Estimates, from a fitted model

Meanwhile, the ML-estimated index of refraction of Sr₃C₆N₂O₁₂ is 1.66.

Meanwhile, the ML-estimated index of refraction of Nd₄CoS₆O is 2.78.

Meanwhile, the ML-estimated index of refraction of In2GaN3 is 2.58.